ML estimates for possibly hypothetical materials (not simulated directly):

ML-HSE06 + spin-orbit coupling run on interface of Ga0.8125In0.1875As with GaSb0.1875As0.8125 on a (001) InP substrate (remark: this method failed a lab check) finished: VBO (In0.1875Ga0.8125As − GaAs0.8125Sb0.1875) = -0.17 eV
ML-HSE06 + spin-orbit coupling run on interface of Al0.9375Ga0.0625As0.5625P0.4375 with GaAs on a (001) AlAs0.8125P0.1875 substrate (remark: this method failed a lab check) finished: VBO (Al0.9375Ga0.0625As0.5625P0.4375 − GaAs) = -0.74 eV
ML-HSE06 + spin-orbit coupling run on Ge/Zn0.3125Cd0.625Mg0.0625S on Si0.375Ge0.625(001) (remark: this method failed a lab check) finished: VBO (Ge − Zn0.3125Cd0.625Mg0.0625S) = 2.03 eV
ML-HSE06 + spin-orbit coupling run on interface of AlSb0.3125As0.6875 with Ga0.25In0.75P on a (001) In0.5625Ga0.4375P substrate (remark: this method failed a lab check) finished: VBO (AlAs0.6875Sb0.3125 − In0.75Ga0.25P) = 0.45 eV
ML-HSE06 + spin-orbit coupling run on interface of AlSb0.75As0.25 with Al0.125Ga0.875As0.1875Sb0.8125 on a (001) InP substrate (remark: this method failed a lab check) finished: VBO (AlAs0.25Sb0.75 − Al0.125Ga0.875As0.1875Sb0.8125) = -0.45 eV
ML-HSE06 + spin-orbit coupling run on interface of GaSb0.625As0.375 with In0.1875Al0.8125As0.5Sb0.5 on a (001) InP substrate (remark: this method failed a lab check) finished: VBO (GaAs0.375Sb0.625 − In0.1875Al0.8125As0.5Sb0.5) = 0.44 eV
ML-HSE06 + spin-orbit coupling run on Si0.0625Ge0.9375/Si0.40625Ge0.59375 on Si(001) (remark: this method failed a lab check) finished: VBO (Si0.0625Ge0.9375 − Si0.40625Ge0.59375) = 0.37 eV
ML-HSE06 + spin-orbit coupling run on interface of Mg0.875Zn0.125S with Rh on a (001) Zn0.875Cd0.125Se substrate (remark: this method failed a lab check) finished: VBO (Zn0.125Mg0.875S − Rh) = -1.64 eV
ML-HSE06 + spin-orbit coupling run on interface of Sn0.03125Ge0.96875 with Si on a (001) Si substrate (remark: this method failed a lab check) finished: VBO (Ge0.96875Sn0.03125 − Si) = 1.14 eV
ML-HSE06 + spin-orbit coupling run on interface of AlSb0.75As0.25 with In0.5625Al0.4375As0.6875P0.3125 on a (001) GaSb substrate (remark: this method failed a lab check) finished: VBO (AlAs0.25Sb0.75 − In0.5625Al0.4375As0.6875P0.3125) = 0.24 eV
ML-HSE06 + spin-orbit coupling run on In0.5625Ga0.4375As/In0.625Al0.25Ga0.125As0.5P0.5 on InAs(001) (remark: this method failed a lab check) finished: VBO (In0.5625Ga0.4375As − In0.625Al0.25Ga0.125As0.5P0.5) = 0.24 eV
ML-HSE06 + spin-orbit coupling run on InAs0.9375Sb0.0625/In0.25Al0.75As on InAs0.5P0.5(001) (remark: this method failed a lab check) finished: VBO (InAs0.9375Sb0.0625 − In0.25Al0.75As) = 0.38 eV
ML-HSE06 + spin-orbit coupling run on interface of GaSb with Zn0.625Mg0.375Se0.1875Te0.8125 on a (001) In0.375Ga0.625Sb substrate (remark: this method failed a lab check) finished: VBO (GaSb − Zn0.625Mg0.375Se0.1875Te0.8125) = 1.06 eV
ML-HSE06 + spin-orbit coupling run on interface of InP0.25As0.75 with In0.125Ga0.875As0.125Sb0.875 on a (001) InAs substrate (remark: this method failed a lab check) finished: VBO (InAs0.75P0.25 − In0.125Ga0.875As0.125Sb0.875) = -0.63 eV
ML-HSE06 + spin-orbit coupling run on interface of Ga0.3125In0.6875P with In0.875Ga0.125As0.5625P0.4375 on a (110) In0.75Al0.25As substrate (remark: this method failed a lab check) finished: VBO (In0.6875Ga0.3125P − In0.875Ga0.125As0.5625P0.4375) = -0.11 eV
ML-HSE06 + spin-orbit coupling run on interface of In0.3125Al0.6875As0.25P0.75 with MgS on a (001) GaAs substrate (remark: this method failed a lab check) finished: VBO (In0.3125Al0.6875As0.25P0.75 − MgS) = 2.08 eV
ML-HSE06 + spin-orbit coupling run on Zn0.1875Mg0.8125S/Ge on ZnSe(110) (remark: this method failed a lab check) finished: VBO (Zn0.1875Mg0.8125S − Ge) = -2.49 eV
ML-HSE06 + spin-orbit coupling run on interface of Si0.03125Ge0.875Sn0.09375 with Ge0.6875Si0.3125 on a (110) Ge substrate (remark: this method failed a lab check) finished: VBO (Si0.03125Ge0.875Sn0.09375 − Si0.3125Ge0.6875) = 0.39 eV
ML-HSE06 + spin-orbit coupling run on interface of Ge0.9375Si0.0625 with Si on a (110) Ge substrate (remark: this method failed a lab check) finished: VBO (Si0.0625Ge0.9375 − Si) = 0.53 eV
ML-HSE06 + spin-orbit coupling run on Al0.5625Ga0.4375As/In0.6875Al0.3125As on InP(001) (remark: this method failed a lab check) finished: VBO (Al0.5625Ga0.4375As − In0.6875Al0.3125As) = -0.02 eV
ML-HSE06 + spin-orbit coupling run on interface of Si0.71875Ge0.21875Sn0.0625 with Ge on a (001) MgS substrate (remark: this method failed a lab check) finished: VBO (Si0.71875Ge0.21875Sn0.0625 − Ge) = -0.40 eV
ML-HSE06 + spin-orbit coupling run on interface of Ga0.25In0.75As with In0.4375Al0.5625As0.875Sb0.125 on a (110) GaSb substrate (remark: this method failed a lab check) finished: VBO (In0.75Ga0.25As − In0.4375Al0.5625As0.875Sb0.125) = 0.08 eV
ML-HSE06 + spin-orbit coupling run on interface of InSb0.5As0.5 with Al0.5In0.5P on a (001) GaAs substrate (remark: this method failed a lab check) finished: VBO (InAs0.5Sb0.5 − In0.5Al0.5P) = 1.69 eV
ML-HSE06 + spin-orbit coupling run on In0.125Al0.5Ga0.375Sb/In0.625Al0.375As on InP(001) (remark: this method failed a lab check) finished: VBO (In0.125Al0.5Ga0.375Sb − In0.625Al0.375As) = 0.91 eV
ML-HSE06 + spin-orbit coupling run on interface of Ga0.75Al0.25N with Zn0.8125Cd0.1875O on a (0001) GaN substrate (remark: this method failed a lab check) finished: VBO (Al0.25Ga0.75N − Cd0.1875Zn0.8125O) = -0.36 eV
ML-HSE06 + spin-orbit coupling run on Al0.6875Ga0.3125P/Al0.4375Ga0.5625As0.1875P0.8125 on GaP(001) (remark: this method failed a lab check) finished: VBO (Al0.6875Ga0.3125P − Al0.4375Ga0.5625As0.1875P0.8125) = -0.32 eV
ML-HSE06 + spin-orbit coupling run on interface of In0.125Ga0.875As0.8125Sb0.1875 with InP on a (001) InP substrate (remark: this method failed a lab check) finished: VBO (In0.125Ga0.875As0.8125Sb0.1875 − InP) = 0.68 eV
ML-HSE06 + spin-orbit coupling run on Hg0.375Mg0.625Se/InAs on CdS(110) (remark: this method failed a lab check) finished: VBO (Hg0.375Mg0.625Se − InAs) = -1.10 eV
ML-HSE06 + spin-orbit coupling run on In0.5Al0.0625Ga0.4375As/In0.4375Al0.5625As on InP(001) (remark: this method failed a lab check) finished: VBO (In0.5Al0.0625Ga0.4375As − In0.4375Al0.5625As) = 0.26 eV
ML-HSE06 + spin-orbit coupling run on interface of Zn0.75Hg0.25Te with GaSb on a (110) InAs substrate (remark: this method failed a lab check) finished: VBO (Hg0.25Zn0.75Te − GaSb) = -0.51 eV
ML-HSE06 + spin-orbit coupling run on interface of Cd0.0625Mg0.9375Se0.5Te0.5 with InSb0.8125P0.1875 on a (001) InP substrate (remark: this method failed a lab check) finished: VBO (Cd0.0625Mg0.9375Se0.5Te0.5 − InP0.1875Sb0.8125) = -1.76 eV
ML-HSE06 + spin-orbit coupling run on interface of In0.8125Ga0.1875As0.5P0.5 with In0.6875Ga0.3125As0.125P0.875 on a (001) InP substrate (remark: this method failed a lab check) finished: VBO (In0.8125Ga0.1875As0.5P0.5 − In0.6875Ga0.3125As0.125P0.875) = 0.10 eV